Machine-learning estimates, not calculations

Ir(001) on NbC(001) (rock salt structure) by ML-estimated r2SCAN+rVV10 (remark: this method has passed no lab check, and failed one on pairs that react) -> work of separation 3.89 J m-2
TbAs(100) (Fm-3m)/WN(10-10) (P-6m2) interface by ML-estimated r2SCAN+rVV10 -> work of separation 1.31 J m-2
Cmcm NaAlF4(010) on Fm-3m SrO(100) by ML-estimated r2SCAN+rVV10 -> work of separation 0.64 J m-2
Fm-3m PbS(100) on P-3m1 TiS2(0001) by ML-estimated r2SCAN+rVV10 -> work of separation 0.54 J m-2
Sr2GeSe4(010) (Ama2)/Cu2ZnGeS4(110) (I-42m) interface by ML-estimated r2SCAN+rVV10 -> work of separation 0.96 J m-2
AgMg(110) on NaTaO3(001) (orthorhombic perovskite structure) by ML-estimated r2SCAN+rVV10 (remark: this method failed a lab check: a work of adhesion's change between two substrates) -> work of separation 1 J m-2
CuTe(001) (Pmmn)/Li3Sb(111) (Fm-3m) interface by ML-estimated r2SCAN+rVV10 (remark: this method failed a lab check: work of separation) -> work of separation 0.55 J m-2
Ba(110) on SrO(001) (rock salt structure) by ML-estimated r2SCAN+rVV10 (remark: this method failed a lab check: a work of adhesion's change between two substrates) -> work of separation 0.45 J m-2
Ti(10-10) (P63/mmc)/NiGe(001) (Pnma) interface by ML-estimated r2SCAN+rVV10 -> work of separation 4.21 J m-2
Ta(110) (Im-3m)/MgPdF6(01-12) (R-3) interface by ML-estimated r2SCAN+rVV10 (remark: this method failed a lab check: work of separation) -> work of separation 5.79 J m-2
NdPt2(110) (Fd-3m)/NbAu2(10-10) (P6/mmm) interface by ML-estimated r2SCAN+rVV10 -> work of separation 4.05 J m-2
YB12(110) (Fm-3m)/CsF(110) (Fm-3m) interface by ML-estimated r2SCAN+rVV10 (remark: this method failed a lab check: work of separation) -> work of separation 1.01 J m-2
FeNi(101) (P4/mmm)/TaRu(110) (P4/mmm) interface by ML-estimated r2SCAN+rVV10 -> work of separation 4.66 J m-2
Zr3Te(101) (I-4)/Pa(110) (I4/mmm) interface by ML-estimated r2SCAN+rVV10 -> work of separation 2.85 J m-2
FeAl3Si2(110) (Pbcn)/Ni3Si(111) (Pm-3m) interface by ML-estimated r2SCAN+rVV10 -> work of separation 3.61 J m-2
KCl(110) (Fm-3m)/BeO(11-20) (P63mc) interface by ML-estimated r2SCAN+rVV10 -> work of separation 0.29 J m-2
Cmcm CrB(111) on Pm-3m YAg(111) by ML-estimated r2SCAN+rVV10 -> work of separation 2.72 J m-2
AlTi4N3(0001) (P63/mmc)/LaSn3(111) (Pm-3m) interface by ML-estimated r2SCAN+rVV10 -> work of separation 3.17 J m-2
Re(0001)/TiC(001) by ML-estimated r2SCAN+rVV10 (remark: this method has passed no lab check, and failed one on pairs that react) -> work of separation 3.98 J m-2
Ru(0001) (P63/mmc)/Ba2MgWO6(111) (Fm-3m) interface by ML-estimated r2SCAN+rVV10 (remark: this method failed a lab check: work of separation) -> work of separation 0.94 J m-2
Co2Al9(101) (P21/c)/PdCoO2(01-12) (R-3m) interface by ML-estimated r2SCAN+rVV10 -> work of separation 2.76 J m-2
NdCd(110) (Pm-3m)/ErMg(100) (Pm-3m) interface by ML-estimated r2SCAN+rVV10 -> work of separation 1.99 J m-2
NiSb(10-11) (P63/mmc)/CrN(100) (Fm-3m) interface by ML-estimated r2SCAN+rVV10 (remark: this method failed a lab check: work of separation) -> work of separation 2.06 J m-2
P4/mbm Mo3B2(201) on Imma BaAg2(112) by ML-estimated r2SCAN+rVV10 -> work of separation 2.16 J m-2